Q: What does ML-r2SCAN+U give for the (01-11) surface of ScGaF6 [P3m1] (from the bulk band edges)?
A: The ionization potential (IP) is 11.45 eV.

Q: What does ML-hybrid DFT (HSE06) give for the (10-10) surface of Sr3Te2S [P-3m1] (from the bulk band edges)?
A: The ionization potential (IP) is 3.97 eV.

Q: What does ML-DFT (r2SCAN) give for cubic CaTe(110) surface [Fm-3m, no. 225] (from the bulk band edges)?
A: The ionization potential (IP) is 4.85 eV.

Task: estimate the ML-hybrid DFT (HSE06) result for triclinic CuK2H4(10-1) surface [P1, no. 1] (from the bulk band edges).
Answer: ionization potential (IP) 3.91 eV

Q: What does ML-r2SCAN+rVV10 give for hexagonal MgRbI3(0001) surface [P63/mmc, no. 194] (from the bulk band edges)?
A: The ionization potential (IP) is 5.87 eV.

Task: estimate the ML-DFT (r2SCAN) result for the (100) surface of YAlO3 [Pnma] (from the bulk band edges).
Answer: ionization potential (IP) 7.08 eV

Q: What does ML-hybrid DFT (HSE06) give for orthorhombic Co2As2O5(110) surface [Pccn, no. 56] (from the bulk band edges)?
A: The ionization potential (IP) is 6.46 eV.

Q: What does ML-DFT (r2SCAN) give for orthorhombic Sr6AuC2N7(010) surface [P21212, no. 18] (from the bulk band edges)?
A: The ionization potential (IP) is 2.72 eV.

Q: What does ML-DFT (r2SCAN) give for cubic TiC2O6(110) surface [Pa-3, no. 205] (from the bulk band edges)?
A: The ionization potential (IP) is 9.06 eV.

Q: What does ML-DFT (r2SCAN) give for the (11-2) surface of SrSi(SbO4)2 [C2/m] (from the bulk band edges)?
A: The ionization potential (IP) is 7.65 eV.

Task: estimate the ML-hybrid DFT (HSE06) result for hexagonal InF3(10-10) surface [P63/mmc, no. 194] (from the bulk band edges).
Answer: ionization potential (IP) 11.79 eV

Task: estimate the ML-DFT (r2SCAN) result for orthorhombic SnBaSi2O6(113) surface [Cmcm, no. 63] (from the bulk band edges).
Answer: ionization potential (IP) 6.09 eV

Task: estimate the ML-hybrid DFT (HSE06) result for the (11-20) surface of ZnAlPS [R3m] (from the bulk band edges).
Answer: ionization potential (IP) 6.31 eV

Task: estimate the ML-DFT (r2SCAN) result for orthorhombic Co2OBr2(110) surface [Cmc21, no. 36] (from the bulk band edges).
Answer: ionization potential (IP) 6.44 eV

Task: estimate the ML-DFT (r2SCAN) result for the (010) surface of La6Y2Ga3Sb5O24 [Cm] (from the bulk band edges).
Answer: ionization potential (IP) 4.91 eV

Q: What does ML-DFT (r2SCAN) give for the (11-20) surface of Y3CuSnS7 [P63] (from the bulk band edges)?
A: The ionization potential (IP) is 4.76 eV.

Task: estimate the ML-DFT (r2SCAN) result for rhombohedral MgAl2O7B2(01-12) surface [R-3c, no. 167] (from the bulk band edges).
Answer: ionization potential (IP) 8.05 eV

Task: estimate the ML-hybrid DFT (HSE06) result for the (010) surface of InAlF4 [Pnma] (from the bulk band edges).
Answer: ionization potential (IP) 5.65 eV

Task: estimate the ML-hybrid DFT (HSE06) result for the (010) surface of Ca9O2(AsO4)4(OH)2 [P-1] (from the bulk band edges).
Answer: ionization potential (IP) 6.86 eV

Q: What does ML-hybrid DFT (HSE06) give for the (201) surface of CaTa2S6 [Pnma] (from the bulk band edges)?
A: The ionization potential (IP) is 6.41 eV.

Task: estimate the ML-hybrid DFT (HSE06) result for the (10-10) surface of Rb3PuNb2O8 [P-3m1] (from the bulk band edges).
Answer: ionization potential (IP) 3.80 eV

Q: What does ML-hybrid DFT (HSE06) give for orthorhombic Sn4CaTe5(011) surface [Immm, no. 71] (from the bulk band edges)?
A: The ionization potential (IP) is 4.20 eV.

Q: What does ML-DFT (r2SCAN) give for the (010) surface of LiNbB2O6 [Pmn21] (from the bulk band edges)?
A: The ionization potential (IP) is 7.96 eV.

Task: estimate the ML-DFT (r2SCAN) result for orthorhombic Sr4Zn3O7(103) surface [Immm, no. 71] (from the bulk band edges).
Answer: ionization potential (IP) 3.45 eV

Task: estimate the ML-hybrid DFT (HSE06) result for orthorhombic Zr2Hf2PuCN8(111) surface [C2221, no. 20] (from the bulk band edges).
Answer: ionization potential (IP) 5.13 eV

Q: What does ML-hybrid DFT (HSE06) give for the (010) surface of OsCa2 [Pnnm] (from the bulk band edges)?
A: The ionization potential (IP) is 3.01 eV.

Task: estimate the ML-DFT (r2SCAN) result for cubic AlAs(100) surface [F-43m, no. 216] (from the bulk band edges).
Answer: ionization potential (IP) 5.57 eV

Task: estimate the ML-DFT (r2SCAN) result for monoclinic NiNa4O3(110) surface [Cc, no. 9] (from the bulk band edges).
Answer: ionization potential (IP) 2.81 eV

Task: estimate the ML-hybrid DFT (HSE06) result for orthorhombic Zn3TeS2(001) surface [Immm, no. 71] (from the bulk band edges).
Answer: ionization potential (IP) 5.41 eV

Q: What does ML-hybrid DFT (HSE06) give for triclinic C8H16HgO12(001) surface [P-1, no. 2] (from the bulk band edges)?
A: The ionization potential (IP) is 7.01 eV.

Q: What does ML-hybrid DFT (HSE06) give for orthorhombic CaGeOSe2(001) surface [P212121, no. 19] (from the bulk band edges)?
A: The ionization potential (IP) is 6.35 eV.

Task: estimate the ML-r2SCAN+rVV10 result for the (110) surface of Mn4ZnTe5 [I-4] (from the bulk band edges).
Answer: ionization potential (IP) 5.77 eV